# A fitted model's guesses for known or invented materials (not first-principles results)

At the ML-r²SCAN shifted to the HSE06 gap level, Rb4CuTeO6 (space group P-1, no. 2) shows a refractive index at long wavelengths of 1.75. At the ML-DFT (r2SCAN) level, LaBa$_{3}$In$_{2}$ (space group Pmc2$_{1}$) shows a reflectance (650 nm) of 52.1 %. At the ML-r²SCAN+rVV10 level, IrSeF (space group Pnma) shows a density of 9.7 g/cm³. According to ML-r²SCAN+rVV10, C$_{6}$H$_{8}$Ag$_{2}$N$_{4}$O$_{6}$Se (space group P$\bar{1}$) has an elastic constant (C12) of 20 GPa.